Estimates, from a fitted model

Columns: ML-estimated formation enthalpy [eV per atom]; ML-estimated highest optical mode frequency [cm⁻¹]
Dy4ScBrO7 = -3.77, 668
Na6MgCrGe3O13 = -2.12, 915
Y2MnN3 = -1.49, 627
monoclinic CdAlSiO4F (C2/c) = -2.92, 1007
Ca2C = -0.19, 378
monoclinic VAg3S4 (C2/c) = -0.42, 455
SrAlSiO4F = -3.55, 1003
K4CdBr6 = -1.80, 178